Approximate values from a learned model for known or invented materials (not first-principles results)

With ML-r2SCAN+rVV10, we obtain for a-Si23.6Ca15.1Y8.5O7.9N44.8 (remark: a learned potential made the glass) a density ρ of 3.44 g/cm^3.